# Estimates from a network trained on simulations for possibly hypothetical materials (not first-principles results)

Calculations on the silver tetrafluoroaurate (110)/lanthanum oxyfluoride (101) heterointerface, lattice match 4 with ML-r2SCAN+rVV10 with HSE06 band edges yield a valence band step from the substrate to the film of -0.4 eV.
With ML-r2SCAN+rVV10 with HSE06 band edges, we obtain for the strontium oxide (100)/rubidium azide (001) heterointerface a valence band step from the substrate to the film of 1.5 eV.
Calculations on the gallium arsenide (100)/strontium dialuminate (110) heterointerface with ML-r2SCAN+rVV10 with HSE06 band edges yield a valence band step from the substrate to the film of 3.5 eV.
With ML-r2SCAN+rVV10 with HSE06 band edges, we obtain for the Al<sub>6</sub>Ge<sub>5</sub>(10-11)/beryllium oxide (11-20) heterointerface a valence band step from the substrate to the film of 5.1 eV.